Rough figures, taken from calculations and perturbed at random.

In this work, the migration barrier in all three dimensions for Bi migration by the vacancy mechanism in Si (Fd-3m, diamond-cubic, on Si's site, paired with a vacancy of Si, charge -1, unpaired electrons: 2) (remark: If the spin changes on the way, to 0 unpaired electrons, the barrier in r2SCAN could be as low as 1.65 eV; If the spin changes on the way, to 0 unpaired electrons, the barrier in HSE06 could be as low as 1.52 eV) at the approximate r2SCAN meta-GGA level is 1.71 eV.
The short answer is that the approximate r2SCAN meta-GGA energy for Ga-site substitution in the seventh GaAs atomic plane with respect to the main interfacial site for Ge in place of Al or Ga at the interface of Al0.25Ga0.75As on GaAs(001) (1.56×10¹⁴ per cm²) is -0.01 eV.
We consider a defect pair of H in an interstitial position and In replacing Zn in OZn, for which the approximate HSE06 hybrid DFT binding energy of the complex (positive if bound) for neutral defects is about -0.71 eV.
System: P substituting for Si on the film side of the interface between Si and amorphous Ti₀.₅₀Si₀.₅₀ (sample 8, site 2, coordinated by 2 Ti and 4 Si); functional: approximate r2SCAN (Ansatz, on VASP's structure, force limit: 0.01); energy change on segregation from the bulk: -0.44 eV.
